Compound & Space group & Functional & Estimated energy gap [eV] \\
\hline
CdCu₂Mg₂Ni₄Se₉ & Cc & ML-HSE & 0.12 \\
Tl6InAg3Sb2Br6F18 & Pmm2 & ML-HSE & 2.61 \\
calcium silver uranium selenide (Ca₂Ag₂USe₆) & C2/m & ML-HSE & 1.13 \\
Ba2Cu2RuO6 & C2/m & ML-HSE & 1.00 \\
CuIn2AsTe2 & I-4m2 & ML-G0W0 with spin-orbit coupling & 0.28 \\
PdSTe & Pmn2₁ & ML-HSE & 0.00 \\
ClGaSe & Cm & ML-HSE & 3.47 \\
Hf2V3PSeN3 & P4/nmm & ML-HSE & 0.00 \\
Na7Eu8SiH48Rh8 & P4/mmm & ML-HSE & 0.26 \\
Ba8Y15ScO32 & R-3m & ML-HSE & 4.97 \\
LaCuBiPS6 & R3 & ML-G0W0 with spin-orbit coupling & 2.27 \\
Cs₅P₄Se₁₅Y & P2₁ & ML-HSE & 2.30 \\
Ac₃GeS₂ & Pmma & ML-HSE06 with spin-orbit coupling & 0.00 \\
Al₂CaS₂Te₂ & Pmm2 & ML-HSE06+D3 & 2.65 \\
Mg-Mn-Pd-Au compound Mg₂MnPd₅Au₁₄ & P6₃/mcm & ML-HSE & 0.00 \\
cadmium indium selenide (Cd₂In₂Se₅) & Pm & ML-DD-r²SCANH with spin-orbit coupling & 1.31 \\
Bi₄K₆Nb₃O₂₄Ta₃ & Pm & ML-HSE & 3.12 \\
Zn2Ge & Imma & ML-HSE & 0.00 \\
H₁₅IN₁₇Sb & P2/m & ML-HSE & 4.07 \\
LaAgZnFeO6 & Pc & ML-HSE & 1.23 \\
CaMg₂Mn₂S₆Zn & P4₂/mnm & ML-GW (G₀W₀@r²SCAN) & 3.50 \\
Fr-K-Ag-Bi compound FrK₂Ag₃Bi₂ & C2/c & ML-HSE06+D3 & 1.37 \\
Cl₂H₁₆O₆P₂Pb₁₄ & P-1 & ML-HSE & 2.19 \\
La6Y2Sc6Te5Se5 & R3m & ML-HSE & 0.00 \\